Surrogate-model predictions

Calculations on migration of the K interstitial in InP (q=+1) with ML-predicted DFT (r2SCAN) yield a migration barrier of 1.17 eV.
With ML-estimated hybrid DFT (HSE06), we obtain for the O–Mn complex (O_i–Mn_i) in Si a pairing energy for Mn_i[2+] + O_i[0] -> (Mn_i–O_i)[2+] (positive = bound) of 0.62 eV.
Calculations on migration of the Ti interstitial in CdTe (q=+2) with ML-DFT (r2SCAN) yield a migration barrier of 1 eV.
Calculations on the Ti–Re complex (Ti_Ca–Re_Ca) in cubic CaF2 with ML-estimated hybrid DFT (HSE06) (remark: shallow levels aren't counted) yield a (2+/+) charge transition level above the VBM of 5.76 eV.